Surrogate-model predictions

Formula	Theory	Remark	Work of separation [J/m²]
Im-3m V(110) on Pm-3n Nb3Sn(100)	ML-predicted r²SCAN+rVV10	-	4.24
P6/mmm NbB2(10-11) on Cmcm TlI(001)	ML-predicted r²SCAN+rVV10	this method failed a lab check: work of separation	0.6